Estimates, from a fitted model

For each compound: ML-estimated enthalpy of formation ΔH_f [eV/atom]; ML-estimated volume modulus [GPa]
copper selenate (Pnma): -0.82 54
Cu8GeTe6: -0.14 57
Sr4Sb2TeO3: -2.19 42.4
Sr2Cu3HO9: -1.31 77
NaDyH4: -0.51 42.1
Li2RbYCl6: -2.39 21.1
AgTbSe2: -1.36 56
Sc4MnSeS6: -1.91 73
NbIr2: -0.49 313
FeWSe4 (C2/m): -0.40 40.8
SrMg(CO3)2: -2.43 83
Li3Si2: -0.24 40.6
Ta2Te: -0.26 73
NaRb2YCl6: -2.45 19.8
NaYSe2: -1.95 40.9
GaW2: 0.01 254
HoRh4 (I4/m): -0.42 186
Gd2Sb2P2O13: -2.68 111
BaZnGe2O6: -2.27 81
I2O7: -0.14 28.2
K2NaLuCl6: -2.42 21.1
platinum(III) oxide: -0.52 251
La6Zn3Re2O19: -2.85 135
WO2.66F0.34: -2.26 123
Rb3Mn2Br4Cl3: -1.80 20.3
Ba3IrS5: -1.66 52
Ba3Si2TeO10: -2.91 83
SrCsH3: -0.48 18.4
aluminum monoxide: -2.82 127
Hf0.81Se1.12Mo0.88: -0.92 90
Al2LuNi4Rh2Pt2: -0.65 193
Tb6WO12: -3.58 155